Surrogate-model predictions

compound  functional  remark  interfacial work of separation [J m-2]
Im-3m Nb(110) on I4/mmm Th2N2Te(102)  surrogate r2SCAN+rVV10  this method failed a lab check: work of separation  1.66
Pnma Fe3C (010) covered by P3_112 V6C5 (0001)  surrogate r2SCAN+rVV10  -  5.25
I-42d CuAlS2 (110) covered by C222_1 Y3TaO7 (100)  surrogate r2SCAN+rVV10  -  1.07
Fm-3m YN (100) covered by Pm-3m ZrRh3 (100)  surrogate r2SCAN+rVV10  this method failed a lab check: work of separation  2.2
Ama2 Sr2GeSe4 (010) covered by P-62m Pt2Ge (10-10)  surrogate r2SCAN+rVV10  this method failed a lab check: work of separation  1.03
Ni(111) on LaAlO3(10−14) (rhombohedral perovskite structure)  surrogate r2SCAN+rVV10  this method failed a lab check: a work of adhesion's change between two substrates  1.48
R3m KNO3 (11-20) covered by P-3m1 Tm2O2S (0001)  surrogate r2SCAN+rVV10  -  0.56
I-4 Ni3P (110) covered by P-62m TaN (11-20)  surrogate r2SCAN+rVV10  -  2.22
R-3m CaCN2 (01-12) covered by I-42d CaGeN2 (001)  surrogate r2SCAN+rVV10  -  1.08
Pm-3m UO3 (110) covered by P2/c ScTaO4 (110)  surrogate r2SCAN+rVV10  -  1.21
I4/mmm Bi2O2Se (103) covered by Pm-3m SrZrO3 (110)  surrogate r2SCAN+rVV10  -  1.43
F-43m CdTe (100) covered by I-42d ZnSnSb2 (100)  surrogate r2SCAN+rVV10  -  0.92